amorphous zinc germanium aluminum oxide (Zn0.8Ge0.17Al0.03O1.185) by ML-r²SCAN+rVV10 (remark: a learned potential made the glass) -> density 5.2 g/cm³
amorphous Zr58Ta25Si13Hf4 oxide by ML-r²SCAN+rVV10 (remark: a learned potential made the glass) -> density 5.9 g/cm³